# Surrogate-model predictions for possibly hypothetical materials (not first-principles results)

Calculations on Ag3Sc7Ca3Te6Se9 (No. 14) (at 300 kelvin) with ML-r2SCAN+rVV10 yield a lattice thermal diffusivity of 0.57 mm²/s. With ML-DFT-r2SCAN, we obtain for Ca6SeS2O3 (No. 122) (at 300 kelvin) a lattice thermal diffusivity of 2.13 mm²/s. Calculations on AgScTeSe (No. 4) (at 300 kelvin) with ML-r2SCAN+rVV10 yield a lattice thermal diffusivity of 0.51 mm²/s. With ML-DFT-r2SCAN, we obtain for Th2Np2N7 (Fd-3m) (at 300 K) a lattice thermal diffusivity of 2.95 mm²/s. With ML-DFT-r2SCAN, we obtain for CaHf2O5 (Pbcn) (at 300 K) a lattice thermal diffusivity of 1.24 mm²/s. With ML-DFT-r2SCAN, we obtain for Sr2OS (Cm) (at 300 K) a lattice thermal diffusivity of 2.53 mm²/s. With ML-DFT-r2SCAN, we obtain for Ru2Al6TiO17 (No. 39) (at 300 kelvin) a lattice thermal diffusivity of 3.22 mm²/s. Calculations on K2BF5 (No. 62) (at 300 kelvin) with ML-DFT-r2SCAN yield a lattice thermal diffusivity of 0.40 mm²/s. With ML-DFT-r2SCAN, we obtain for Cu3Sr2O4F2 (No. 141) (at 300 kelvin) a lattice thermal diffusivity of 1.27 mm²/s. Calculations on SrThP2O8 (No. 15) (at 300 kelvin) with ML-DFT-r2SCAN yield a lattice thermal diffusivity of 0.95 mm²/s. With ML-DFT-r2SCAN, we obtain for LaGa3(BO3)4 (R32) (at 300 K) a lattice thermal diffusivity of 1.97 mm²/s. Calculations on Cd2Mg7Ac6S18 (No. 227) (at 300 kelvin) with ML-DFT-r2SCAN yield a lattice thermal diffusivity of 1.02 mm²/s.